Output of a DFT surrogate for materials that may not exist

## Al4Si3GeTe4 in P-1
ML-HSE results
estimated band gap: 1.4 eV

## Ca₂Ge₃Zn in Pmm2, orthorhombic
ML-r²SCAN results
energy of formation: -0.5 eV/atom

## Ir(111) contact to single-layer α-In₂Se₃ (tetrahedral In down)
ML-r2SCAN+rVV10 with HSE06 band edges results
remark: this method failed a lab check
electron barrier: 0.6 eV

## AgZnMoO4(OH) in P-1
ML-r²SCAN results
mean electron mass: 2.3 m_e

## Ca5Pt3 in I4/mcm
ML-PBEsol+SOC results
phonon-limited resistivity at 300 K: 34 μΩ cm

## Ag₅Zn in C2/m, monoclinic
ML-r²SCAN results
plasma frequency: 8.5 eV

## AlGaAs (Al content 31.25%)/Hg₀.₃₇₅Zn₀.₆₂₅S₀.₆₈₇₅Se₀.₂₅Te₀.₀₆₂₅ heterojunction, strained to GaP (001)
ML-HSE06+SOC results
remark: this method failed a lab check
hole barrier from the first layer into the second: 0.6 eV

## orthorhombic K₂PtS₂(001) covered by monoclinic Bi₂Se₃O₁₀(100)
ML-r2SCAN+rVV10 results
remark: this method failed a lab check
work of separation: 0.5 J/m²